Machine-learning estimates, not calculations

Formula	Space group	System	Method	Result
HfO2	Pca21	W on Hf's site next to interstitial H	ML-HSE06	pair binding energy (positive means attraction) for (W_Hf–H_i)^{3+} from W_Hf^{2+} + H_i^{+} -0.07 eV
diamond cubic Si	Fd-3m	Ag on Si's site next to interstitial Cl	estimated HSE06	pair binding energy (positive means attraction) for (Ag_Si–Cl_i)^{-} from Ag_Si^{-} + Cl_i^{0} 1.45 eV
corundum (Al2O3)	-	aluminum divacancy	estimated HSE06	pair binding energy (positive means attraction) for (V_Al–V_Al)^{2+} from V_Al^{+} + V_Al^{+} 0.97 eV
β-Si3N4	-	complex of a substitutional carbon impurity at the silicon site and a substitutional carbon impurity at the nitrogen site	ML-estimated HSE06	pair binding energy (positive means attraction) for Fermi energy at the valence band edge 2.27 eV
beta-SiC	-	complex of interstitial fluorine and interstitial beryllium	ML-HSE06	pair binding energy (positive means attraction) for (Be_i–F_i)^{+} from Be_i^{2+} + F_i^{-} 1.81 eV
rutile GeO2	-	complex of a germanium monovacancy and a substitutional scandium impurity at the germanium site	ML-predicted HSE06	pair binding energy (positive means attraction) for (Sc_Ge–V_Ge)^{+} from Sc_Ge^{+} + V_Ge^{0} 1.89 eV